formula  symmetry  method  refractive index
rhombohedral BiZn2AlO6  R3, No. 146  ML-r²SCAN  2.2